Estimated by a model fitted to DFT

Calculations on P63/mmc Nb4AlC3(0001) on Ccce AuSn4(010) with estimated r2SCAN+rVV10 yield an interface separation energy of 3.01 J m-2.
With estimated r2SCAN+rVV10, we obtain for antifluorite Rh₂P (111)/monoclinic CuAl (101̄) an interface separation energy of 3.14 J m-2.
With estimated r2SCAN+rVV10, we obtain for cubic LaPb₃ (110)/cubic FeNi₃ (110) an interface separation energy of 2.64 J m-2.
Calculations on tetragonal AgAlSe₂ (101)/half-Heusler YNiSb (110) with estimated r2SCAN+rVV10 yield an interface separation energy of 1.42 J m-2.
With estimated r2SCAN+rVV10, we obtain for hexagonal NbSe₂ (0001)/α-Ti₂Se (110) an interface separation energy of 2.54 J m-2.
With estimated r2SCAN+rVV10, we obtain for cubic Yb (111)/trigonal CaIr₂P₂ (0001) (remark: this method failed a lab check: work of separation) an interface separation energy of 2.46 J m-2.
With estimated r2SCAN+rVV10, we obtain for fcc Au (111)/cubic SnTe (111) (remark: this method failed a lab check: work of separation) an interface separation energy of 0.91 J m-2.
With estimated r2SCAN+rVV10, we obtain for fcc Ag (111)/cubic TaIr₃ (111) an interface separation energy of 3.35 J m-2.
With estimated r2SCAN+rVV10, we obtain for C2/m BaBiO3(001) on R-3m KPrO2(0001) an interface separation energy of 1.06 J m-2.
With estimated r2SCAN+rVV10, we obtain for monoclinic ZnWO₄ (110)/chalcopyrite CaGeN₂ (100) an interface separation energy of 2.72 J m-2.
With estimated r2SCAN+rVV10, we obtain for P-421c Pd4Se(100) on P63/mmc YCuO2(10-10) (remark: this method failed a lab check: work of separation) an interface separation energy of 1.4 J m-2.
Calculations on tetragonal Hf₅Te₄ (110)/cubic GaN (110) with estimated r2SCAN+rVV10 (remark: this method failed a lab check: work of separation) yield an interface separation energy of 1.08 J m-2.
With estimated r2SCAN+rVV10, we obtain for cubic AuZn (110)/α-V₃S (100) an interface separation energy of 2.73 J m-2.
With estimated r2SCAN+rVV10, we obtain for cubic CsF (100)/rock-salt HoN (100) an interface separation energy of 0.48 J m-2.
With estimated r2SCAN+rVV10, we obtain for AlB2-type YSi₂ (101̄1)/β-Ta₂N (101̄0) an interface separation energy of 3.12 J m-2.
Calculations on cubic LiBr (100)/perovskite LaRhO₃ (001) with estimated r2SCAN+rVV10 yield an interface separation energy of 0.95 J m-2.